Crystal & Space group & Case & Method & Remark & Result \\
\hline
SnVMg$_2$ & P4/mmm & - & ML-r²SCAN & - & estimated band gap 0.0 eV \\
LiMnO$_4$·3H$_2$O & P6$_3$mc & - & ML-r²SCAN+rVV10 & - & electron effective mass 13 m_e \\
Zn0.4375Cd0.5625Se/MgS on MgS(001) & - & - & ML-HSE06 + SOC & this method failed a lab check & electron barrier from the first layer into the second 1.2 eV \\
glassy Zn$_{0.58}$Ga$_{0.23}$Sn$_{0.19}$O$_{1.305}$ & - & - & ML-r²SCAN & a learned potential made the glass & static dielectric constant 13 \\
film of Ir(001) on Hf-terminated orthorhombic perovskite-structured SrHfO$_3$(101) & - & - & ML-r²SCAN+rVV10 with HSE06 band edges & - & electron barrier 3.1 eV \\
PdCuNb$_{14}$ & Cmmm & - & ML-r²SCAN & - & plasma frequency 4.9 eV \\
Bi$_6$VTi$_3$ & R$\bar{3}$ & - & ML-r²SCAN & - & bulk modulus 63 GPa \\
Pb$_3$(PO$_4$)$_2$ (trilead bis(orthophosphate)) & P2$_1$/c & (001) face, from the bulk band edges & ML-r²SCAN & - & ionization potential 5.9 eV \\
Au$_2$SiS$_3$ & P$\bar{1}$ & (10$\bar{4}$) face, from the bulk band edges & ML-HSE & - & ionization potential 6.3 eV \\
Dy$_2$TeS$_2$ & P$\bar{1}$ & - & ML-HSE & - & electronic permittivity 6.3 \\
a-Hf$_{0.7}$Ta$_{0.3}$O$_{1.31}$N$_{0.56}$/1L MoSe$_2$ heterojunction & - & - & ML-r²SCAN with hybrid band edges & a learned potential made the glass; this method failed a lab check & electron barrier 1.0 eV \\
VLaCaO6 & Cmmm & - & ML-r²SCAN & - & formation energy -2.7 eV/atom \\
Zn$_3$HoN$_3$ & P6$_3$/mmc & - & ML-HSE & 4f levels left out & estimated band gap 1.7 eV \\
PtZn$_3$Bi$_2$O$_7$ & P2/m & (100) face & ML-r²SCAN & - & ionization potential 4.2 eV \\
In$_x$Ga$_{1-x}$As (x = 0.8125)/In$_x$Ga$_{1-x}$As (x = 0.4375) heterojunction on InAs(110) & - & - & ML-HSE06 + SOC & this method failed a lab check & electron barrier from the first layer into the second 0.0 eV \\
Nb$_7$B$_4$C$_4$ & Immm & - & ML-r²SCAN & - & resistivity at 300 K 27 μΩ cm \\